A fitted model's guesses for possibly hypothetical materials (not calculations).

- monoclinic calcium iridium selenide Ca2Ir2Se (C2/c): ML-r2SCAN+rVV10 formation energy -0.9 eV/atom
- orthorhombic chromium tantalum fluoride CrTaF7 (Fmmm): ML-r2SCAN+U+rVV10 formation energy -3.2 eV/atom